hexagonal AgCuGa2O4 (P-6m2), (0001) face by ML-r2SCAN → valence band maximum below the vacuum level 3.85 eV
hexagonal LaLu2N3 (P63/mmc), (11-20) face by ML-r2SCAN → valence band maximum below the vacuum level 2.90 eV
orthorhombic Ge3As4 (Pnma), (100) face by ML-r2SCAN → valence band maximum below the vacuum level 5.12 eV
hexagonal Ca3GeO5 (P63mc), (11-20) face by ML-r2SCAN → valence band maximum below the vacuum level 4.22 eV
rhombohedral Si6O9N2 (R-3c), (01-18) face by ML-r²SCAN+rVV10 → valence band maximum below the vacuum level 6.60 eV
monoclinic Pb2TeO4 (C2/c), (100) face by ML-r2SCAN → valence band maximum below the vacuum level 5.20 eV
Mg3Al2As4 (P-3m1), (10-10) surface by ML-r2SCAN → valence band maximum below the vacuum level 4.48 eV
monoclinic GeBiSe2S2 (P2/c), (120) face by ML-r²SCAN+rVV10 → valence band maximum below the vacuum level 5.66 eV